## a-SiO2/a-HfO2 (oxide layer: 50% Ba + 50% Zr, 3.6×10¹⁴ cations/cm²)
ML-DFT (r2SCAN) results
remark: a learned potential made the glass; this method failed a lab check; the HfO2 is largely crystalline
threshold shift: -0.860 V

## amorphous SiO2/HfO2 with an oxide layer of 50% Na and 50% Mo
ML-DFT (r2SCAN) results
remark: a learned potential made the glass; this method failed a lab check; the HfO2 is largely crystalline
threshold shift: -1.106 V

## amorphous SiO2/HfO2 with an oxide layer of 75% Ce and 25% Y
ML-DFT (r2SCAN) results
remark: a learned potential made the glass; this method failed a lab check; the HfO2 is largely crystalline
threshold shift: -0.459 V

## amorphous SiO2/HfO2 with an oxide layer of 50% Be and 50% Ce
ML-DFT (r2SCAN) results
remark: a learned potential made the glass; this method failed a lab check; the HfO2 is largely crystalline
threshold shift: -0.318 V

## amorphous SiO2/HfO2 gate stack with 50% Dy–50% Rb oxide dipole layer
ML-DFT (r2SCAN) results
remark: a learned potential made the glass; this method failed a lab check; the HfO2 is largely crystalline
threshold shift: -1.199 V

## stack with Na oxide between amorphous SiO2 and amorphous HfO2
ML-DFT (r2SCAN) results
remark: a learned potential made the glass; this method failed a lab check; the HfO2 is largely crystalline
threshold shift: -1.634 V

## amorphous SiO2/HfO2 gate stack with 50% Sn–50% Te oxide dipole layer
ML-DFT (r2SCAN) results
remark: a learned potential made the glass; this method failed a lab check; the HfO2 is largely crystalline
threshold shift: -0.415 V

## amorphous SiO2/HfO2 with an oxide layer of 50% Yb and 50% Mg
ML-DFT (r2SCAN) results
remark: a learned potential made the glass; this method failed a lab check; the HfO2 is largely crystalline
threshold shift: -0.314 V

## amorphous SiO2/HfO2 gate stack with 75% Al–25% Ag oxide dipole layer
ML-DFT (r2SCAN) results
remark: a learned potential made the glass; this method failed a lab check; the HfO2 is largely crystalline
threshold shift: -0.351 V

## amorphous SiO2/HfO2 gate stack with 75% Zr–25% Tl oxide dipole layer
ML-DFT (r2SCAN) results
remark: a learned potential made the glass; this method failed a lab check; the HfO2 is largely crystalline
threshold shift: -0.354 V

## amorphous SiO2/HfO2 with an oxide layer of 50% Po and 50% Y, at 3.6×10¹⁴ cations/cm²
ML-DFT (r2SCAN) results
remark: a learned potential made the glass; this method failed a lab check; the HfO2 is largely crystalline
threshold shift: -0.736 V

## amorphous SiO2/HfO2 gate stack with 75% Ag–25% Sc oxide dipole layer
ML-DFT (r2SCAN) results
remark: a learned potential made the glass; this method failed a lab check; the HfO2 is largely crystalline
threshold shift: -0.853 V

## amorphous SiO2/HfO2 gate stack with 75% Sn–25% Tc oxide dipole layer
ML-DFT (r2SCAN) results
remark: a learned potential made the glass; this method failed a lab check; the HfO2 is largely crystalline
threshold shift: -0.068 V

## amorphous SiO2/HfO2 gate stack with 75% Lu–25% Gd oxide dipole layer
ML-DFT (r2SCAN) results
remark: a learned potential made the glass; this method failed a lab check; the HfO2 is largely crystalline
threshold shift: -0.292 V

## amorphous SiO2/HfO2 gate stack with 75% Mo–25% Ga oxide dipole layer
ML-DFT (r2SCAN) results
remark: a learned potential made the glass; this method failed a lab check; the HfO2 is largely crystalline
threshold shift: -0.110 V

## a-SiO2/a-HfO2 interface with BeO_x interlayer (Be dose 10.9×10¹⁴ cm⁻²)
ML-DFT (r2SCAN) results
remark: a learned potential made the glass; this method failed a lab check; the HfO2 is largely crystalline
threshold shift: 0.054 V

## amorphous SiO2/HfO2 with an oxide layer of Th, at 3.6×10¹⁴ cations/cm²
ML-DFT (r2SCAN) results
remark: a learned potential made the glass; this method failed a lab check; the HfO2 is largely crystalline
threshold shift: -0.413 V

## amorphous SiO2/HfO2 gate stack with 75% Tm–25% Yb oxide dipole layer
ML-DFT (r2SCAN) results
remark: a learned potential made the glass; this method failed a lab check; the HfO2 is largely crystalline
threshold shift: -0.264 V

## amorphous SiO2/HfO2 gate stack with 75% Nb–25% Ag oxide dipole layer
ML-DFT (r2SCAN) results
remark: a learned potential made the glass; this method failed a lab check; the HfO2 is largely crystalline
threshold shift: -0.443 V

## amorphous SiO2/HfO2 gate stack with 75% In–25% P oxide dipole layer
ML-DFT (r2SCAN) results
remark: a learned potential made the glass; this method failed a lab check; the HfO2 is largely crystalline
threshold shift: -0.190 V

## amorphous SiO2/HfO2 with an oxide layer of 50% Mg and 50% Na
ML-DFT (r2SCAN) results
remark: a learned potential made the glass; this method failed a lab check; the HfO2 is largely crystalline
threshold shift: -1.038 V

## amorphous SiO2/HfO2 with an oxide layer of 75% Ga and 25% Sn
ML-DFT (r2SCAN) results
remark: a learned potential made the glass; this method failed a lab check; the HfO2 is largely crystalline
threshold shift: 0.082 V

## amorphous SiO2/HfO2 with an oxide layer of 50% Dy and 50% V
ML-DFT (r2SCAN) results
remark: a learned potential made the glass; this method failed a lab check; the HfO2 is largely crystalline
threshold shift: -0.222 V

## amorphous SiO2/HfO2 gate stack with 75% Ac–25% P oxide dipole layer
ML-DFT (r2SCAN) results
remark: a learned potential made the glass; this method failed a lab check; the HfO2 is largely crystalline
threshold shift: -0.564 V

## amorphous SiO2/HfO2 with an oxide layer of 75% P and 25% Rb
ML-DFT (r2SCAN) results
remark: a learned potential made the glass; this method failed a lab check; the HfO2 is largely crystalline
threshold shift: -0.977 V

## amorphous SiO2/HfO2 with an oxide layer of 50% C and 50% Ge
ML-DFT (r2SCAN) results
remark: a learned potential made the glass; this method failed a lab check; the HfO2 is largely crystalline
threshold shift: -0.340 V

## amorphous SiO2/HfO2 gate stack with 50% Gd–50% Ca oxide dipole layer
ML-DFT (r2SCAN) results
remark: a learned potential made the glass; this method failed a lab check; the HfO2 is largely crystalline
threshold shift: -0.698 V

## amorphous SiO2/HfO2 gate stack with 75% Lu–25% Nd oxide dipole layer
ML-DFT (r2SCAN) results
remark: a learned potential made the glass; this method failed a lab check; the HfO2 is largely crystalline
threshold shift: -0.326 V

## amorphous SiO2/HfO2 gate stack with 50% Ga–50% V oxide dipole layer
ML-DFT (r2SCAN) results
remark: a learned potential made the glass; this method failed a lab check; the HfO2 is largely crystalline
threshold shift: -0.018 V

## amorphous SiO2/HfO2 gate stack with 50% Mg–50% Th oxide dipole layer
ML-DFT (r2SCAN) results
remark: a learned potential made the glass; this method failed a lab check; the HfO2 is largely crystalline
threshold shift: -0.342 V

## amorphous SiO2/HfO2 with an oxide layer of 75% Y and 25% Ce
ML-DFT (r2SCAN) results
remark: a learned potential made the glass; this method failed a lab check; the HfO2 is largely crystalline
threshold shift: -0.442 V

## amorphous SiO2/HfO2 gate stack with 75% Sc–25% Rb oxide dipole layer
ML-DFT (r2SCAN) results
remark: a learned potential made the glass; this method failed a lab check; the HfO2 is largely crystalline
threshold shift: -0.677 V